# Properties predicted by machine learning

| formula | symmetry | case | method | remark | result |
|---|---|---|---|---|---|
| MnCoP8 | P-1 | - | ML-r²SCAN | - | estimated band-gap energy 0.00 eV |
| Hf4Co4Si7 | I4/mmm, #139 | neutral vacancy on the Co sublattice (VCo), Co-rich | ML-r²SCAN | - | E_form 1.87 eV |
| Cs2Mg3F8 | C2/m, #12 | - | ML-HSE06 | - | estimated band-gap energy 8.20 eV |
| Sn | Fd-3m, #227 | dilute Zr impurity | ML-r²SCAN | - | solution energy referenced to the solute's elemental chemical potential 1.67 eV |
| BaPt(AsO4)2 | P-3, #147 | at 300 K | ML-r²SCAN | - | isotopically pure κph 2.31 W m-1 K-1 |
| Ca(111) on BaO-ended BaZrO3(001) (cubic perovskite structure) | - | - | ML-r²SCAN+rVV10 | this method failed a lab check | ideal work of separation (W_sep) 0.79 J m-2 |
| Td-MoTe2/1L-SnS2 contact | - | - | ML-r²SCAN+rVV10 | - | ideal work of separation (unrelaxed) 0.24 J m-2 |
| Au(001)–rutile-structured GeO2(110) interface | - | - | ML-r²SCAN+rVV10 with HSE06 band edges | - | φBn 0.50 eV |
| Sn(100) on V2O5(001) (shcherbinaite structure) | - | - | ML-r²SCAN+rVV10 with HSE06 band edges | - | φBn 0.49 eV |
| Pm-3m Sr3BiN(110) on P-43m Cu3TaSe4(110) | - | - | ML-r²SCAN+rVV10 | this method failed a lab check | separation work 1.15 J m-2 |
| Re(10-10)/1L-MoTe2 contact | - | - | ML-r²SCAN+rVV10 | - | ideal work of separation (unrelaxed) 1.61 J m-2 |
| ZnTaO3F | P-1, #2 | Cl replacing O (ClO) | ML-r²SCAN with HSE06 band edges | further charges may be stable | (+1/0) charge transition level above the VBM 4.86 eV |
| Ti2Mo6Ru3PtSe16 | P1, #1 | - | ML-HSE06 | - | ion-clamped dielectric constant 15.3 |
| (112) Zr2Co2Zn surface | Immm, #71 | - | ML-RPBE | - | DFT (RPBE) adsorption energy for N* -1.27 eV |
| (0001) Nb3SbTe3 surface | P6_3/m, #176 | - | ML-r²SCAN+rVV10 | - | surface energy γ 0.93 J m-2 |
| amorphous Al0.47Y0.29Si0.16Sc0.08O1.58 | - | - | an ML model of a learned potential | - | density ρ 3.64 g/cm3 |
| SrCuIn5 | C2/c | neutral Sr vacancy, Sr-rich | ML-r²SCAN | - | E_form 2.19 eV |
| MgAg | P4/mmm, #123 | - | ML-r²SCAN | - | resistivity ρ at 300 K 3.80 micro-ohm cm |
| amorphous Y0.39B0.34Al0.15Ti0.12O1.56 | - | - | ML-r²SCAN | a learned potential made the glass | total dielectric constant (electronic + ionic) 12.7 |
| MgFeCu2 | Cm | - | ML-r²SCAN | - | plasma energy ħω_p 5.52 eV |
| (100) CdMnSiO4 surface | Pnma, #62 | - | ML-r²SCAN+U+rVV10 | - | E_vac − E_VBM 4.60 eV |
| ScAu8Zn4 | I4/mmm | - | ML-r²SCAN | - | plasma energy ħω_p 5.54 eV |
| TiN(001)–LiYF4(101) interface | - | - | ML-r²SCAN+rVV10 with HSE06 band edges | - | φBn 2.59 eV |
| Hf3Pt2CuInSn2 | Imm2, #44 | - | ML-PBEsol | - | bulk modulus B0 141 GPa |